Machine-learning estimates, not calculations

{"compound": "ZrNi3(0001)/Ag2BaS2(0001) interface", "method": "ML-predicted r2SCAN+rVV10", "remark": "this method failed a lab check: work of separation", "work of separation per unit area [J/m^2]": 1.91}
{"compound": "C2/m Ga4GeO8(001) on Pbam PbZrO3(001)", "method": "ML-predicted r2SCAN+rVV10", "work of separation per unit area [J/m^2]": 1.77}
{"compound": "P63/mmc Mg(0001) on Immm Rb2PtS2(001)", "method": "ML-predicted r2SCAN+rVV10", "remark": "this method failed a lab check: work of separation", "work of separation per unit area [J/m^2]": 0.27}
{"compound": "ThGe(100)/YSb(100) interface", "method": "ML-predicted r2SCAN+rVV10", "work of separation per unit area [J/m^2]": 1.61}
{"compound": "ZrGe2(010)/YGe3(021) interface", "method": "ML-predicted r2SCAN+rVV10", "work of separation per unit area [J/m^2]": 2.1}
{"compound": "RbF(100)/tetragonal HfO2(100) interface", "method": "ML-predicted r2SCAN+rVV10", "work of separation per unit area [J/m^2]": 0.98}
{"compound": "interface between Li(110) and CaTiO3(100)", "method": "ML-predicted r2SCAN+rVV10", "remark": "this method failed a lab check: a work of adhesion's change between two substrates", "interface separation energy [J/m^2]": 1.37}
{"compound": "MgB2(10-11)/ZnTe(111)B interface", "method": "ML-predicted r2SCAN+rVV10", "remark": "this method failed a lab check: work of separation", "work of separation per unit area [J/m^2]": 0.81}
{"compound": "interface between Cr(110) and NbB(010)", "method": "ML-predicted r2SCAN+rVV10", "remark": "this method has passed no lab check, and failed one on pairs that react", "interface separation energy [J/m^2]": 4.07}
{"compound": "Na(111)/hexagonal MoS2(0001) interface", "method": "ML-predicted r2SCAN+rVV10", "remark": "this method failed a lab check: work of separation", "work of separation per unit area [J/m^2]": 0.8}
{"compound": "β-W(100)/Ni2B(110) interface", "method": "ML-predicted r2SCAN+rVV10", "work of separation per unit area [J/m^2]": 5.53}
{"compound": "cubic C(100)/CaZnF4(001) interface", "method": "ML-predicted r2SCAN+rVV10", "work of separation per unit area [J/m^2]": 0.4}
{"compound": "Pm-3m TaIr3(100) on I41/a CaWO4(001)", "method": "ML-predicted r2SCAN+rVV10", "remark": "this method failed a lab check: work of separation", "work of separation per unit area [J/m^2]": 2.38}
{"compound": "NiS(02-21)/RbTmO2(10-14) interface", "method": "ML-predicted r2SCAN+rVV10", "remark": "this method failed a lab check: work of separation", "work of separation per unit area [J/m^2]": 0.82}
{"compound": "WSe2(0001)/Rb2PtCl6(111) interface", "method": "ML-predicted r2SCAN+rVV10", "work of separation per unit area [J/m^2]": 0.26}
{"compound": "I41md NbP(001) on Pm-3m ScAl3(110)", "method": "ML-predicted r2SCAN+rVV10", "work of separation per unit area [J/m^2]": 3.43}